Surrogate-model predictions

| crystal | symmetry | case | method | remark | result |
|---|---|---|---|---|---|
| monoclinic HfO2 | P21/c | nearest-neighbor pair of interstitial Co and B in place of one Hf atom | estimated HSE06 | - | binding energy (positive if they attract) (Fermi level at the host's own trapped hole's level) 1.03 eV |
| sapphire (Al2O3) | - | Fe_Al substitutional defect paired with N at a site normally held by O at nearest-neighbour distance | estimated HSE06 | - | fixed-charge binding energy (q = -2) -0.51 eV |
| diamond cubic Si | Fd-3m | Si monovacancy directly beside Co at an interstitial site | ML-HSE06 | - | binding energy when E_F lies at mid-gap 1.59 eV |
| 4H-SiC | P63mc | Mg on Si's site next to interstitial Cr | ML-HSE06 | shallow levels aren't counted | +1/0 level relative to the VBM 0.55 eV |
| cubic In2O3 | - | nearest-neighbour configuration of the C_O substitutional defect and Sb on the In sublattice | ML-predicted HSE06 | - | pair binding energy at total charge +2 0.51 eV |
| cubic BN | - | Si occupying one B site and C occupying one N site side by side | estimated HSE06 | shallow levels aren't counted | +1/0 level relative to the VBM 0.26 eV |
| quartz (SiO2) | P3221 | Ca-on-Si substitution immediately neighbouring substitutional Ge on the Si site | surrogate HSE06 | - | pair binding energy for a Fermi level at the valence band's top 0.32 eV |
| wurtzite GaN | - | nearest-neighbor pair of the Ga vacancy and a Li_Ga substitution | ML-predicted HSE06 | shallow levels aren't counted | (-1/-2) level measured from the valence band maximum 1.89 eV |
| anatase TiO2 | - | substitutional C on the Ti site adjacent to the V_O defect | ML-predicted HSE06 | - | Fermi-level-dependent binding energy at mid-gap 0.8 eV |
| monoclinic ZrO2 | P21/c | Zn atom occupying a Zr site beside Mg in place of one Zr atom | surrogate HSE06 | - | binding energy (attraction positive) for Mg_Zr(0) + Zn_Zr(-1) → Mg_Zr–Zn_Zr(-1) 1.14 eV |
| wurtzite AlN | P63mc | single Y atom replacing Al as a nearest neighbour of Si at a site normally held by N | ML-predicted HSE06 | shallow levels aren't counted | transition level below conduction band (0/-1) 2.77 eV |
| zinc-blende ZnTe | - | nearest-neighbour configuration of the P_Te substitutional defect and Sr at a site normally held by Zn | surrogate HSE06 | shallow levels aren't counted | charge transition level (0/-1) below the conduction band minimum 2.22 eV |